According to ML-r2SCAN+rVV10, CdSe (110) (F-43m) grown on AlP (111)B (F-43m), lattice match 2 has a shortest nearest-neighbor distance across the interface of 2.37 angstrom.